Surrogate-model predictions

Calculations on vacancy-assisted diffusion of substitutional Ti on Ga sites in GaSb in #216 (zinc-blende, q = -2) with estimated r²SCAN yield a migration barrier of 1.75 eV.

Calculations on vanadium migration by the interstitial mechanism in SnO in P4/nmm (tetragonal, charge +2) with estimated r²SCAN yield a migration barrier of 0.96 eV.

Calculations on a nearest-neighbor Li_i–C_Si pair in low quartz (SiO2) with ML-estimated HSE yield a binding energy (positive if they attract) (between neutral defects) of 1.89 eV.

With ML-predicted HSE, we obtain for a nearest-neighbor Mg_Ga–Hf_Ga pair in hexagonal GaN a binding energy (positive if they attract) (Fermi level at the valence band's top) of 0.41 eV.

With ML-r²SCAN, we obtain for vacancy-assisted diffusion of substitutional Cu on In sites in In2O3 in #206 (bixbyite, q = -4) a migration barrier of 1.89 eV.

With surrogate HSE, we obtain for a nearest-neighbor H_i–Co_i pair in HfO2 in #29 (remark: shallow levels aren't counted) a transition level above valence band (-1/-2) of 5.11 eV.

With surrogate HSE, we obtain for a nearest-neighbor V_Ge–S_O pair in α-quartz GeO2 in #152 (remark: shallow levels aren't counted) a transition level below conduction band (+2/+1) of 2.79 eV.

With ML-predicted r²SCAN, we obtain for In_i diffusion in SiC in #186 (4H, q = +1) a migration barrier of 1.72 eV.

Calculations on vacancy-assisted diffusion of substitutional Br on Si sites in Si in #227 (diamond-cubic, q = +1) with ML-r²SCAN yield a migration barrier of 2.09 eV.

Calculations on a nearest-neighbor Y_La–Ag_Al pair in rhombohedral perovskite LaAlO3 with ML-predicted HSE yield a binding energy (positive if they attract) (Ag_Al(+1) + Y_La(0) → Ag_Al–Y_La(+1)) of 0.24 eV.

Calculations on a nearest-neighbor V_Zn–Na_Zn pair in sphalerite ZnSe with ML-HSE yield a binding energy (positive if they attract) (Na_Zn(-1) + v_Zn(0) → Na_Zn–v_Zn(-1)) of 0.55 eV.

With surrogate HSE, we obtain for a nearest-neighbor Fe_Mg–C_O pair in rock-salt MgO (remark: shallow levels aren't counted) a transition level above valence band (-1/-2) of 4.99 eV.

Calculations on a nearest-neighbor Y_Al–Sn_Al pair in w-AlN with ML-HSE yield a binding energy (positive if they attract) (Fermi level at mid-gap) of -0.02 eV.

Calculations on a nearest-neighbor Hf_B–Fe_B pair in h-BN with ML-estimated HSE yield a binding energy (positive if they attract) (Fe_B(-1) + Hf_B(+1) → Fe_B–Hf_B(0)) of 1.65 eV.

With surrogate HSE, we obtain for a nearest-neighbor Si_Ti–F_O pair in rutile (TiO2) (remark: shallow levels aren't counted) a transition level above valence band (+2/+1) of 0.28 eV.

With surrogate HSE, we obtain for a nearest-neighbor Sn_Zr–C_Zr pair in m-ZrO2 (remark: shallow levels aren't counted) a transition level below conduction band (+2/+1) of 4.68 eV.

Calculations on Be migration by the interstitial mechanism in GaP in F-43m (zinc-blende, charge 0) with ML-HSE yield a migration barrier of 0.87 eV.

With ML-estimated HSE, we obtain for a nearest-neighbor Sb_C–Au_C pair in diamond (C) a binding energy (positive if they attract) (Au_C(-3) + Sb_C(+1) → Au_C–Sb_C(-2)) of 3.65 eV.

With surrogate HSE, we obtain for a nearest-neighbor V_Ga–Mn_Ga pair in zinc-blende GaAs in #216 a binding energy (positive if they attract) (Fermi level at mid-gap) of 0.1 eV.

With ML-estimated r²SCAN, we obtain for Cd_i diffusion in HfZrO4 in #7 (ordered ferroelectric, q = 0) a migration barrier of 1.39 eV.

With ML-predicted r²SCAN, we obtain for Fe migration by the interstitial mechanism in Si2N2O in Cmc21 (orthorhombic, charge +1) a migration barrier of 0.46 eV.

Calculations on vacancy-assisted diffusion of substitutional Nb on Zn sites in ZnO in #186 (wurtzite, q = -1) with estimated r²SCAN yield a migration barrier of 1.5 eV.

Calculations on In on Si's site next to interstitial C in beta-Si3N4 in P63/m with ML-HSE yield a binding energy (positive if they attract) (In_Si(-1) + C_i(+2) → In_Si–C_i(+1)) of 1.68 eV.

With surrogate r²SCAN, we obtain for Re_i diffusion in Sc2O3 in #206 (bixbyite, q = +1) a migration barrier of 2.39 eV.